Estimates for ideal, clean interfaces

Formula & Method & Remark & Work of separation [J/m²] \\
\hline
tetragonal MgF$_{2}$(110)/SiC(110) [F-43m] interface & ML-estimated r²SCAN+rVV10 & - & 1.3 \\
fcc Pd(100)/hexagonal TlInS$_{2}$(0001) interface & ML-estimated r²SCAN+rVV10 & this method failed a lab check: work of separation & 1.1 \\
fcc Rh(111)/hexagonal Zn(0001) interface & ML-estimated r²SCAN+rVV10 & - & 3.9 \\
tetragonal BaTiO$_{3}$(110)/cubic ScPdSb(110) interface & ML-estimated r²SCAN+rVV10 & - & 1.6 \\